Estimates, from a fitted model

# ML-estimated electron affinity [eV]; ML-estimated bulk modulus [GPa]; ML-estimated thermal expansion coefficient [10⁻⁶/K]; ML-estimated volume per atom [Å³]; ML-estimated band gap E_g [eV]
AgCs, 1.7 9 39 44.9 2.31
Cu2Lu2B4SClF3, 3.3 90 12 13.55 2.01
CuI2, 4.4 18 23 32.1 1.48